Surrogate-model predictions

Cr3C2(100) [Pnma] on Rb2Se(110) [Fm-3m]
functional: ML-estimated r2SCAN+rVV10
remark: this method failed a lab check: work of separation
work of separation: 1.28 J/m²

KCl(110) (rock salt type) covered by Cu3Au(111)
functional: ML-estimated r2SCAN+rVV10
remark: this method failed a lab check: a work of adhesion's change between two substrates
work of separation: 0.47 J/m²

MgCl2(0001) [P-3m1] on AgCuS(001) [Cmcm]
functional: ML-estimated r2SCAN+rVV10
work of separation: 0.17 J/m²

RhSi(111) [P213] on ZrTe(11-20) [P-6m2]
functional: ML-estimated r2SCAN+rVV10
work of separation: 2.64 J/m²

BeSe(110) [F-43m] on Ag2GeO3(011) [P212121]
functional: ML-estimated r2SCAN+rVV10
work of separation: 0.72 J/m²

Fd-3m ZrMo2(110) on I-42d AgInTe2(110)
functional: ML-estimated r2SCAN+rVV10
remark: this method failed a lab check: work of separation
work of separation: 2.38 J/m²

MgWO4(010) (wolframite type) covered by Cr(110)
functional: ML-estimated r2SCAN+rVV10
remark: this method failed a lab check: a work of adhesion's change between two substrates
work of separation: 1.47 J/m²

R-3 ZnTiO3(0001) on P-3m1 BaMg2P2(0001)
functional: ML-estimated r2SCAN+rVV10
work of separation: 1.64 J/m²

ZrTe(10-11) [P-6m2] on Ti3O(10-10) [P-31c]
functional: ML-estimated r2SCAN+rVV10
work of separation: 2.67 J/m²

P63/m Nb3Se4(11-20) on P63/m Ti3Se4(11-20)
functional: ML-estimated r2SCAN+rVV10
work of separation: 1.61 J/m²

Pnma Ir2Si(001) on Pbcn MgNb2O6(100)
functional: ML-estimated r2SCAN+rVV10
remark: this method failed a lab check: work of separation
work of separation: 1.21 J/m²

Ag(111) [Fm-3m] on BeF2(10-10) [P3121]
functional: ML-estimated r2SCAN+rVV10
remark: this method failed a lab check: work of separation
work of separation: 0.42 J/m²

TaSb2(20-1) [C2/m] on SrAg5(10-10) [P6/mmm]
functional: ML-estimated r2SCAN+rVV10
work of separation: 1.79 J/m²

Pm-3m Ba3SnO(110) on Pm-3m SrHg(110)
functional: ML-estimated r2SCAN+rVV10
work of separation: 0.79 J/m²

Si3N4(10-10) [P31c] on GdGaO3(001) [Pnma]
functional: ML-estimated r2SCAN+rVV10
work of separation: 4.12 J/m²

I41/amd CaCrO4(101) on Fm-3m MnS(100)
functional: ML-estimated r2SCAN+rVV10
work of separation: 0.78 J/m²

Nb(110) on Li2O(110) (antifluorite structure)
functional: ML-estimated r2SCAN+rVV10
remark: this method failed a lab check: a work of adhesion's change between two substrates
work of separation: 1.71 J/m²

IrO2(100) [P42/mnm] on YSe(100) [Fm-3m]
functional: ML-estimated r2SCAN+rVV10
work of separation: 3.55 J/m²

C2/c Ta6S(10-1) on P63/mmc Ti2AlC(0001)
functional: ML-estimated r2SCAN+rVV10
work of separation: 4.02 J/m²

Na2HgO2(001) [I4/mmm] on Na4OI2(001) [I4/mmm]
functional: ML-estimated r2SCAN+rVV10
work of separation: 0.29 J/m²

Na(100) [Im-3m] on PtSi(011) [Pnma]
functional: ML-estimated r2SCAN+rVV10
work of separation: 1.55 J/m²

TaN(10-10) [P-62m] on Pd4S(100) [P-421c]
functional: ML-estimated r2SCAN+rVV10
work of separation: 4.21 J/m²

Fm-3m Ca(100) on P63/mmc Pt2B(0001)
functional: ML-estimated r2SCAN+rVV10
work of separation: 2.94 J/m²

NiSi2(111) [Fm-3m] on Nb3Pt(111) [Pm-3n]
functional: ML-estimated r2SCAN+rVV10
work of separation: 4.26 J/m²

Fm-3m CoSi2(110) on P4/nmm LaSF(001)
functional: ML-estimated r2SCAN+rVV10
remark: this method failed a lab check: work of separation
work of separation: 1.09 J/m²

PdCoO2(0001) [R-3m] on CaMg2As2(0001) [P-3m1]
functional: ML-estimated r2SCAN+rVV10
remark: this method failed a lab check: work of separation
work of separation: 2.64 J/m²

P63/mmc Be(10-11) on Fm-3m Co2MnGe(100)
functional: ML-estimated r2SCAN+rVV10
work of separation: 4.43 J/m²

IrSi(011) [Pnma] on K2PtCl4(201) [P4/mmm]
functional: ML-estimated r2SCAN+rVV10
remark: this method failed a lab check: work of separation
work of separation: 0.5 J/m²

Co(111) [Fm-3m] on Cu2O(110) [Pn-3m]
functional: ML-estimated r2SCAN+rVV10
remark: this method failed a lab check: work of separation
work of separation: 2.26 J/m²

BaNbO3(100) [Pm-3m] on ZrSiSe(001) [P4/nmm]
functional: ML-estimated r2SCAN+rVV10
work of separation: 1.18 J/m²

Ta5B6(010) [Cmmm] on Ni2In3(10-10) [P-3m1]
functional: ML-estimated r2SCAN+rVV10
work of separation: 3.42 J/m²

PdTe(10-10) [P63/mmc] on SrCN2(11-20) [R-3m]
functional: ML-estimated r2SCAN+rVV10
remark: this method failed a lab check: work of separation
work of separation: 0.46 J/m²